A fitted model's guesses for materials that may not exist (not calculations)

Sm4Zr3Si16 (space group No. 123) by ML-r2SCAN → incompressibility K 103 GPa
Ca3MnBe3Fe (space group Fmmm) by ML-r2SCAN → slope of ln(magnetic moment) vs. ln(volume) 0.4
Li3SrGaSe4 (space group No. 62) by ML-r2SCAN shifted to the HSE06 gap → direct-transition absorption coefficient α(589 nm) 0 per μm
Bi2As3S5 (space group No. 2), temperature: 300 K by ML-r2SCAN+rVV10 → median lifetime of the phonons responsible for heat conduction 10 ps
SrFeSn2 (space group No. 11) by ML-r2SCAN → worst-axis resistivity scaling figure of merit ρ_0 × λ 66 ×10⁻¹⁶ Ω m²
ScCrS3 (space group No. 148) by ML-r2SCAN shifted to the HSE06 gap → optical anisotropy Δn (589 nm) 0.11
La2RuCu3 (space group Cm) by ML-r2SCAN → interband contribution to ε_2 at 3 eV 15
Li2Ca2TeSe2 (space group No. 166) by ML-r2SCANh → estimated E_g (direct) 3.7 eV
C5H7N5O2S (space group P21/c) by ML-r2SCAN+rVV10 → Young's modulus (Y) 17 GPa
Rb2HI (space group R-3m) by ML-r2SCAN+rVV10 shifted to the HSE06 gap → refractive index for 589 nm light polarised normal to the c axis 1.7
Ca4Ti2CoCu9Ni2 (space group No. 5) by ML-r2SCAN → interband contribution to ε_2 at 3 eV 10
amorphous B84Mg12Si4 oxide by ML-r2SCAN with HSE06's shift (remark: a learned potential made the glass; this method failed a lab check) → n(633 nm) 1.49